compound, method, remark, Schottky barrier height for electrons [eV]
"NiMnSb(110) (F-43m)/CdZnTe2(100) (P-4m2) [zincblende (110)] stack, fit 3", ML-r²SCAN+rVV10 with HSE06 band edges, this method failed a lab check, 0.60
Ti3AlC2(0001) (P6_3/mmc)/SrZrO3(100) (Pm-3m) stack, ML-r²SCAN+rVV10 with HSE06 band edges, this method failed a lab check, 0.43
"CuMnAs(001) (P4/nmm)/Bi2GeO5(100) (Cmc2_1) stack, fit 2", ML-r²SCAN+rVV10 with HSE06 band edges, this method failed a lab check, 0.73
Zr(10-10) (P6_3/mmc)/CaGa2As2(11-20) (R-3m) stack, ML-r²SCAN+rVV10 with HSE06 band edges, this method failed a lab check, 0.66